Machine-learning estimates, not calculations

P6/mmm tantalum diboride (0001) on a R-3m bismuth telluride (0001) substrate by ML-r²SCAN+rVV10 (remark: this method failed a lab check: work of separation) -> work of separation 2 J/m²
Fm-3m HfC(100) on P-4m2 HgCdTe2(001) [zincblende (100)] by ML-r²SCAN+rVV10 (remark: this method failed a lab check: work of separation) -> work of separation 0.76 J/m²